Estimates for ideal, clean interfaces

Q: What does estimated r2SCAN+rVV10 give for C2/m Pt3Si(10-1) on P21/c La2Si2O7(011) (remark: this method failed a lab check: work of separation)?
A: The ideal work of separation is 0.96 J m-2.

Task: estimate the estimated r2SCAN+rVV10 result for orthorhombic SrNbO3(010) on top of rhombohedral Ni3S2(10-11).
Answer: ideal work of separation 1.93 J m-2

Task: estimate the estimated r2SCAN+rVV10 result for the Al(001)/W-terminated W2B(001) (CuAl2 structure) interface (remark: this method has passed no lab check, and failed one on pairs that react).
Answer: ideal work of separation 4.45 J m-2

Q: What does estimated r2SCAN+rVV10 give for hexagonal Zr(0001) on top of rhombohedral YOF(01-12) (remark: this method failed a lab check: work of separation)?
A: The ideal work of separation is 1.42 J m-2.

Q: What does estimated r2SCAN+rVV10 give for α-MoB(001) on top of tetragonal Hf3Si2(100)?
A: The ideal work of separation is 4.03 J m-2.

Task: estimate the estimated r2SCAN+rVV10 result for CrB-type TaB(001) on top of rock-salt LiI(100) (remark: this method failed a lab check: work of separation).
Answer: ideal work of separation 1.06 J m-2

Task: estimate the estimated r2SCAN+rVV10 result for Fm-3m Pb(111) on R-3m Ca2Pt3O8(0001) (remark: this method failed a lab check: work of separation).
Answer: ideal work of separation 1.11 J m-2

Q: What does estimated r2SCAN+rVV10 give for bcc Mo(110) on top of β-BaO2H2(001) (remark: this method failed a lab check: work of separation)?
A: The ideal work of separation is 0.93 J m-2.

Task: estimate the estimated r2SCAN+rVV10 result for cubic ZnAl2O4(100) on top of tetragonal Cu2ZnSnSe4(001).
Answer: ideal work of separation 1.32 J m-2

Task: estimate the estimated r2SCAN+rVV10 result for Fd-3m LaRh2(110) on Pm-3m LaMg(110).
Answer: ideal work of separation 3.03 J m-2

Q: What does estimated r2SCAN+rVV10 give for WC-type MoP(10-10) on top of monoclinic TaTe2(20-1)?
A: The ideal work of separation is 0.56 J m-2.

Q: What does estimated r2SCAN+rVV10 give for P42/mnm CoGa3(111) on R-3 ZnGeO3(0001) (remark: this method failed a lab check: work of separation)?
A: The ideal work of separation is 1.28 J m-2.

Task: estimate the estimated r2SCAN+rVV10 result for cubic ScS(100) on top of η′-Cu6Sn5(001).
Answer: ideal work of separation 1.11 J m-2

Task: estimate the estimated r2SCAN+rVV10 result for cubic TiPtSn(100) on top of half-Heusler LiAlSi(110).
Answer: ideal work of separation 2.09 J m-2

Q: What does estimated r2SCAN+rVV10 give for ZrSi2-type HfGe2(010) on top of cubic SrPd2(100)?
A: The ideal work of separation is 2.76 J m-2.

Task: estimate the estimated r2SCAN+rVV10 result for WC-type MoP(10-11) on top of orthorhombic Rh2S3(010) (remark: this method failed a lab check: work of separation).
Answer: ideal work of separation 2.3 J m-2

Task: estimate the estimated r2SCAN+rVV10 result for Fm-3m Ir(111) on Pnma Sr2Si(001) (remark: this method failed a lab check: work of separation).
Answer: ideal work of separation 2.98 J m-2

Task: estimate the estimated r2SCAN+rVV10 result for ferroelectric orthorhombic ZrO2(110) on top of orthorhombic ScAlO3(100).
Answer: ideal work of separation 2.47 J m-2

Task: estimate the estimated r2SCAN+rVV10 result for the Ag(111)/BaSO4(100) (baryte structure) interface (remark: this method failed a lab check: a work of adhesion's change between two substrates).
Answer: ideal work of separation 0.42 J m-2

Q: What does estimated r2SCAN+rVV10 give for pyrite-type PdSb2(111) on top of fcc Pb(111)?
A: The ideal work of separation is 1.66 J m-2.

Task: estimate the estimated r2SCAN+rVV10 result for Fm-3m Au(111) on P-31m Ta2N(0001).
Answer: ideal work of separation 4.35 J m-2

Task: estimate the estimated r2SCAN+rVV10 result for Im-3m W(110) on Fd-3m Ti2C(110).
Answer: ideal work of separation 4.31 J m-2

Task: estimate the estimated r2SCAN+rVV10 result for Cmcm CaTi2O4(010) on Fm-3m K2S(111) (remark: this method failed a lab check: work of separation).
Answer: ideal work of separation 0.47 J m-2

Task: estimate the estimated r2SCAN+rVV10 result for rock-salt TbTe(100) on top of cubic TbHg(100).
Answer: ideal work of separation 1.54 J m-2